Surrogate-model predictions

When Nb on Al's site next to Te on As's site in zinc-blende AlAs [F-43m] is calculated with surrogate HSE06 hybrid DFT, the pairing energy (Fermi level at the valence band maximum, > 0 is attractive) is -0.8 eV.

When a Co–Na defect pair (Coᵢ–Na_{Zr}) in monoclinic ordered Hf₀.₅Zr₀.₅O₂ [Pc] (an ordered alloy) is calculated with ML-predicted HSE06 hybrid DFT (remark: shallow levels aren't counted), the (3−/4−) charge transition level above the VBM is 5.36 eV.

When a Mo–I defect pair (Mo_{Al}–I_{N}) in AlN is calculated with surrogate HSE06 hybrid DFT (remark: shallow levels aren't counted), the (4+/3+) charge transition level above the VBM is 1.17 eV.

We ran ML-predicted HSE06 hybrid DFT on a Cr–Ga defect pair (Crᵢ–Ga_{Cd}) in CdTe and found that its pairing energy (Fermi level in the middle of the gap, > 0 is attractive) is -0.04 eV.

We ran ML-estimated HSE06 hybrid DFT on Ag on Si's site next to interstitial Cr in diamond cubic Si [Fd-3m] and found that its pairing energy (Fermi level at the conduction band minimum, > 0 is attractive) is 1.63 eV.

We ran surrogate r2SCAN meta-GGA on Se migration by the interstitial mechanism in BN [P63/mmc] (hexagonal, charge 0) and found that its migration barrier is 0.16 eV.

When Sn migration by the vacancy mechanism in ZnTe [F-43m] (zinc-blende, on Zn's site, paired with a vacancy of Zn, charge 0) is calculated with ML-r2SCAN meta-GGA, the migration barrier is 1.51 eV.

We ran ML-predicted HSE06 hybrid DFT on a Sn–Cl defect pair (Sn_{Ga}–Cl_{N}) in GaN (remark: shallow levels aren't counted) and found that its (3+/+) charge transition level above the VBM is 2.13 eV.